# Estimates from a network trained on simulations for known or invented materials (not calculations)

- Cu3Be2O5 (I41/amd): ML-r²SCAN+U+rVV10 shear modulus 59 GPa
- DyFeZr4 (Pbam): ML-DFT-r2SCAN shear modulus 37.5 GPa